Surrogate-model predictions

[ML-predicted r²SCAN+rVV10] hexagonal Nb5N6(0001)/NaTl-type LiGa(111) junction: work of interfacial separation = 2.7 J/m²
[ML-predicted r²SCAN+rVV10] V(110) on Sr-ended SrHfO3(101) (orthorhombic perovskite structure) (remark: this method failed a lab check: a work of adhesion's change between two substrates): work of separation (WoS) = 1.73 J/m²
[ML-predicted r²SCAN+rVV10] interface between TiAl(101) and TiAl-terminated Ti3AlN(111) (remark: this method has passed no lab check, and failed one on pairs that react): work of separation (WoS) = 3.97 J/m²
[ML-predicted r²SCAN+rVV10] P6222 NbSi2(0001) on R-3 Te4O9(0001) (remark: this method failed a lab check: work of separation): work of interfacial separation = 1.72 J/m²
[ML-predicted r²SCAN+rVV10] interface between Cu3Au(111) and Al-terminated Ta2AlC(0001) (remark: this method has passed no lab check, and failed one on pairs that react): work of separation (WoS) = 3.26 J/m²
[ML-predicted r²SCAN+rVV10] cubic YPt3(111)/orthorhombic LaFeO3(110) junction (remark: this method failed a lab check: work of separation): work of interfacial separation = 1.81 J/m²
[ML-predicted r²SCAN+rVV10] interface between Ca(001) and CaF2(110) (remark: this method failed a lab check: a work of adhesion's change between two substrates): work of separation (WoS) = 0.6 J/m²
[ML-predicted r²SCAN+rVV10] CrB-type NiB(010)/cubic GaSb(100) junction (remark: this method failed a lab check: work of separation): work of interfacial separation = 1.38 J/m²
[ML-predicted r²SCAN+rVV10] P63/mmc Co(10-11) on P63/mmc InGaO3(0001) (remark: this method failed a lab check: work of separation): work of interfacial separation = 1.84 J/m²
[ML-predicted r²SCAN+rVV10] fcc Pt(111)/cubic Ar(100) junction (remark: this method failed a lab check: work of separation): work of interfacial separation = 0.23 J/m²
[ML-predicted r²SCAN+rVV10] cubic Pd3Sn(100)/rock-salt PaAs(100) junction: work of interfacial separation = 3.44 J/m²
[ML-predicted r²SCAN+rVV10] orthorhombic BaCu2Se2(001)/cubic CeO2(111) junction: work of interfacial separation = 0.84 J/m²